ML-r2SCAN+rVV10 with HSE06 band edges gives a film of YbIn(111) [Pm-3m] on SrZn2As2(0001) [P-3m1] (remark: this method failed a lab check) an electron barrier of 0.55 eV.
ML-r2SCAN+rVV10 with HSE06 band edges gives P6222 NbSi2(10-10) on Fm-3m PbSe(110) (remark: this method failed a lab check) an electron barrier of -0.30 eV.
ML-r2SCAN+rVV10 with HSE06 band edges predicts that a film of Ta2C(01-11) [P-3m1] on Ge4As2Te7(0001) [R-3m] (remark: this method failed a lab check) has an electron barrier of 0.05 eV.
ML-r2SCAN+rVV10 with HSE06 band edges predicts that a film of Pd7Se2(001) [P21/c] on CaGa4O7(110) [C2/c] (remark: this method failed a lab check) has an electron barrier of 1.58 eV.
ML-r2SCAN+rVV10 with HSE06 band edges gives a film of ThN(100) [Fm-3m] on Cu2HgGeS4(001) [I-42m] (remark: this method failed a lab check) an electron barrier of 0.52 eV.
ML-r2SCAN+rVV10 with HSE06 band edges gives Fm-3m Pd(111) on P63/mmc YCuO2(10-10) (remark: this method failed a lab check) an electron barrier of 2.46 eV.
ML-r2SCAN+rVV10 with HSE06 band edges predicts that P42/mnm IrO2(110) on Fm-3m BaSe(100), fit 2 (remark: this method failed a lab check) has an electron barrier of 1.51 eV.
ML-r2SCAN+rVV10 with HSE06 band edges gives a film of Rh(110) [Fm-3m] on PdAs2O6(11-20) [P-31m] (remark: this method failed a lab check) an electron barrier of 1.32 eV.